Ag(100) on a TiAl(110) substrate, fit 2 was studied in ML-r2SCAN+rVV10 (remark: this method failed a lab check), where its separation work equals 2.45 J m-2.

CsNaZn2Br6 (C2/c, monoclinic) was studied in ML-r2SCAN+rVV10, where its predicted Eg equals 3.91 eV.

Within ML-r²SCAN, the (100) facet of CaNiO2 (I41/amd, tetragonal) is found to have a valence band maximum below the vacuum level of 3.94 eV.

amorphous Te0.63Sb0.23Ge0.08Ga0.06 was studied in ML-r2SCAN+rVV10 (remark: a learned potential made the glass), where its elastic modulus (E) equals 22.0 GPa.

Within ML-HSE, Ca2VO4Br (Pbcm) is found to have a clamped-ion dielectric permittivity ε(∞) of 3.35.

Ti3NbSe8 (R-3m, rhombohedral) was studied in ML-r2SCAN+rVV10, where its plasma frequency equals 2.62 eV.

Ta5Ga3 (I4/mcm) was studied in ML-r²SCAN (remark: without LO-TO splitting), where its ω_max(Γ) equals 294 cm^-1.

R-3m KHoS2(0001) on I222 Ag2BaSnSe4(010) was studied in ML-r2SCAN+rVV10 (remark: this method failed a lab check), where its separation work equals 0.23 J m-2.